It is well established that the ML-estimated elastic stiffness c_12 of Ca2NdNbTcO8 is 139 GPa.

Input parameters for OsC: ML-estimated elastic stiffness constant C12 = 220 GPa